| Crystal | Space group | Theory | Bulk over shear modulus |
|---|---|---|---|
| SrRuFeC2 | #119 | ML-r2SCAN | 1.87 |
| Zr2AgAl2 | #127 | ML-r2SCAN | 1.55 |